Rough figures, taken from calculations and perturbed at random

formula & symmetry & system & functional & remark & result \\
\hline
C & Fd-3m & K migration by the interstitial mechanism, diamond-cubic, charge +1 & approximate DFT (r2SCAN) & - & migration barrier (in all three dimensions) 2.73 eV \\
ordered zinc-blende Si$_{0.5}$Ge$_{0.5}$ & F$\bar{4}$3m, No. 216 & lithium hopping between interstitial positions, +1 charge state & approximate DFT (r2SCAN) & - & migration barrier (in all three dimensions) 0.15 eV \\
rhombohedral YOF & R$\bar{3}$m, No. 166 & chromium hopping between interstitial positions, +3 charge state, unpaired electrons: 3 & approximate hybrid DFT (HSE06) & r2SCAN's barrier changed by +0.56 eV from the smaller supercell to the larger, so it may not be converged in the cell's size; In r2SCAN the search met a form with two or more host atoms on other elements' sites, 2.6 eV under the path's top & migration barrier (within the (0 0 1) plane) 2.67 eV \\
tetragonal SnO & P4/nmm, No. 129 & lanthanum hopping between interstitial positions, +3 charge state & approximate hybrid DFT (HSE06) & In r2SCAN a form with the displaced host atom further from the guest, or the host further rearranged, lies up to 0.3 eV below the lowest compact form & migration barrier (within the (0 0 1) plane) 2.15 eV \\